Approximate values: calculated results with some random noise added.

For reference, the approximate HSE06+SOC CBO (In0.625Al0.375Sb relative to InAs0.375Sb0.625) for InAs0.375Sb0.625/In0.625Al0.375Sb on InAs0.375Sb0.625(001) (remark: a layer has next to no gap) is about 0.80 eV.
Question: For the junction between In0.6875Ga0.3125As0.25P0.75 and indium phosphide, coherently strained to (001)-oriented InP, what is the CBO (InP relative to In0.6875Ga0.3125As0.25P0.75) in approximate HSE06+SOC? Answer: 0.0 eV.
When β-Al1.5In0.25Ga0.25O3/β-Al1.25Ga0.75O3 on β-Ga2O3(010) is treated with approximate dielectric-dependent hybrid+SOC, the CBO (β-Al1.25Ga0.75O3 relative to β-Al1.5In0.25Ga0.25O3) is 0.36 eV.
We report the approximate dielectric-dependent hybrid+SOC CBO (SrZrO3 relative to KTa0.75Nb0.25O3) for KTa0.75Nb0.25O3/SrZrO3 on PrScO3(001) (remark: this method failed a lab check: barrier for electrons) as about 2.02 eV.
If approximate HSE06+SOC is used for InP0.625Sb0.375/AlSb on In0.0625Al0.9375Sb(001), the resulting CBO (AlSb relative to InP0.625Sb0.375) is about 0.9 eV.
Approximate HSE06+SOC | the junction between AlGaN (43.75% Al) and AlGaN (12.5% Al), coherently strained to (0001)-oriented GaN | CBO (Al0.125Ga0.875N relative to Al0.4375Ga0.5625N) | about -0.5 eV
The approximate HSE06+SOC prediction for the CBO (AlSb relative to GaSb) of the junction between gallium antimonide and aluminum antimonide, coherently strained to (001)-oriented AlSb is about 0.61 eV.
Result for the junction between In0.75Ga0.25P0.8125Sb0.1875 and indium phosphide, coherently strained to (001)-oriented InP, approximate HSE06+SOC level, CBO (InP relative to In0.75Ga0.25P0.8125Sb0.1875): 0.11 eV.
We report the approximate HSE06+SOC CBO (Al0.3125Ga0.6875As relative to Al0.75Ga0.25As) for the junction between AlGaAs (75% Al) and AlGaAs (31.25% Al), coherently strained to (001)-oriented GaAs as about 0.17 eV.
The entry for In0.375Al0.625As0.4375Sb0.5625/Al0.125Ga0.875Sb on GaSb(001) records the approximate HSE06+SOC CBO (Al0.125Ga0.875Sb relative to In0.375Al0.625As0.4375Sb0.5625) as about -0.11 eV.
The predicted CBO (In0.3125Al0.6875N relative to Al0.1875Ga0.8125N) for the junction between AlGaN (18.75% Al) and InAlN (31.25% In), coherently strained to (0001)-oriented GaN, using approximate HSE06+SOC, is -0.4 eV.
System: the junction between HgMgS (68.75% Hg) and Zn0.875Mg0.125Se0.5625Te0.4375, coherently strained to (001)-oriented InP; functional: approximate HSE06+SOC; CBO (Zn0.875Mg0.125Se0.5625Te0.4375 relative to Hg0.6875Mg0.3125S): about 1.4 eV.
If approximate HSE06+SOC is used for In0.25Ga0.75P/GaAs on GaAs(001), the resulting CBO (GaAs relative to In0.25Ga0.75P) is 0.0 eV.
Density functional theory with approximate HSE06+SOC puts the CBO (Si relative to Si0.5Ge0.5) for the junction between SiGe (50% Ge) and silicon, coherently strained to (001)-oriented Si0.75Ge0.25 at -0.23 eV.
